Surrogate-model predictions

| compound | method | remark | W_sep [J m-2] |
|---|---|---|---|
| tetragonal Co2B (101)/hexagonal ZrTe (11-20) | estimated r2SCAN+rVV10 | - | 2.69 |
| cubic ZrRh3 (110)/tetragonal BaSrTi2O6 (100) [perovskite (110)] | estimated r2SCAN+rVV10 | this method failed a lab check: work of separation | 1.96 |
| I41/amd WB(001) on P42/mnm FeGa3(101) | estimated r2SCAN+rVV10 | this method failed a lab check: work of separation | 3.24 |
| P4/mmm SrNb4O6(001) on Pm-3m TmAu(110) | estimated r2SCAN+rVV10 | - | 1.79 |
| Fm-3m MgSe(100) on P63/mmc CuScO2(11-20) | estimated r2SCAN+rVV10 | - | 0.94 |
| tetragonal WB (001)/orthorhombic AuSn4 (110) | estimated r2SCAN+rVV10 | - | 1.89 |
| orthorhombic AgCuS (001)/cubic ThO2 (111) | estimated r2SCAN+rVV10 | - | 0.94 |